Rough figures, taken from calculations and perturbed at random.

Here the energy to transfer the dopant from the GaAs interior to the interface for Be incorporated on Ga or In sites at the In0.25Ga0.75As/GaAs(001) heterojunction interface (incorporated dose: 0.78x10^14 at/cm2) is given by approximate r²SCAN as -0.05 eV.
Next is Ge_i diffusion in yttrium aluminum garnet (Ia-3d, garnet, doubly positive), where approximate r²SCAN puts the migration barrier Em in the [1 1 -1] direction at about 0.54 eV.
Evaluating the charge-state transition level (+2/+1) under the CBM for titanium substituting for magnesium neighboring a magnesium vacancy in periclase (magnesia) with approximate HSE gives 6.25 eV.
When the In0.8125Ga0.1875As/In0.3125Al0.25Ga0.4375As heterojunction, (001) orientation, at the in-plane lattice constant of InP is treated with approximate HSE06 + SOC, the valence band discontinuity ΔEv (positive if higher in In0.8125Ga0.1875As) is about 0.4 eV.
Our approximate HSE estimate of the Eb (Fermi level at the conduction band minimum, positive means attraction) for carbon substituting for arsenic neighboring a hydrogen interstitial in CuAu-I ordered In0.5Ga0.5As (P-4m2, chemically ordered alloy) is about 1.61 eV.
For the titanium–vacancy pair moving on the nickel sublattice in nickel disilicide (Fm-3m, fluorite-type) (remark: In r2SCAN the search met a form with two or more host atoms on other elements' sites, 1.3 eV under the path's top; The r2SCAN search in 96 sites also met a path whose top is at only about 2.2 eV), we find the approximate r²SCAN migration energy along at least the [1 0 1] direction to be about 3.03 eV.
